Machine-learning estimates, not calculations

Q: What does surrogate HSE06 give for O at a site normally held by S directly beside one F atom in an interstitial position in 2H-WS2 (P63/mmc)?
A: The binding energy (Fermi level at the conduction band's bottom) is 0.29 eV.

Task: estimate the estimated r2SCAN result for interstitially diffusing Cu, q = +3 in tetragonal SrTiO3.
Answer: long-range migration barrier 1.8 eV